Estimates from a network trained on simulations for real and hypothetical materials (not simulated directly)

tetragonal MgBaSiO₄ (P4₂, No. 77) by ML-r²SCAN (remark: without LO-TO splitting) -> highest phonon wavenumber at q = 0 (without LO–TO splitting) 992 cm^-1
hexagonal Sr₅Sb₃Br (P6₃/mcm, No. 193) by ML-r2SCAN+rVV10 -> hole mass 0.274 mₑ
face-centered cubic Pd, dilute limit of Ru doping by ML-r²SCAN -> dissolution energy from the elemental solute 0.49 eV
hexagonal Rh₃Zn₂NiSr₃ (P-62m, No. 189) by ML-r²SCAN -> bulk modulus 73 GPa